Estimates from a network trained on simulations for materials that may not exist

ML-r2SCAN+U shifted to the HSE06 gap run on Gd7GaCu2O15 (gadolinium gallium copper oxide) in P-1, triclinic finished: direct-transition absorption onset at α = 10 × 10⁴ cm⁻¹ = 2.72 eV